Learned estimates of DFT results (not calculations):

Fe(100) contact to WSSe monolayer (Se side down) | ML-r2SCAN+rVV10 with HSE06 band edges (remark: this method failed a lab check) | n-type SBH 0.63 eV
Y2Ni2Hg (space group Immm, no. 71) | ML-r2SCAN meta-GGA | estimated band gap Eg 0.00 eV
Ca3ZnO4 (space group Pmmn, no. 59) | ML-r2SCAN meta-GGA | average lattice thermal conductivity κL at 300 K without isotope scattering (Boltzmann transport equation, r2SCAN) 12.0 W/(m K)
Y3PdO (space group Cmcm, no. 63) | ML-rev-vdW-DF2 | estimated band gap Eg 0.00 eV
LaGaO3/Ba0.5Sr0.5TiO3 on KTa0.25Nb0.75O3(001) | an ML model of a dielectric-dependent hybrid + SOC (remark: this method failed a lab check) | conduction-band edge of the second layer above that of the first layer -1.94 eV
DyNi4Sb2 (space group P4_2/mnm, no. 136) | ML-r2SCAN meta-GGA | electron-phonon resistivity at 300 K 38.3 micro-ohm cm
amorphous gallium-antimony-sulfur (16 at.% Ga, 13 at.% Sb and 71 at.% S) | ML-HSE06 hybrid DFT (remark: a learned potential made the glass) | estimated Eg (without band tails) 2.00 eV
SrGe2N2 (space group P63/mmc) | ML-HSE06 hybrid DFT | estimated band gap Eg 1.51 eV